## non-crystalline Co–W–B (36 at.% Co, 4 at.% W and 60 at.% B)
ML-r²SCAN results
remark: a learned potential made the glass; the modulus is about 15% above a fully relaxed glass's
Young's modulus E: 241 GPa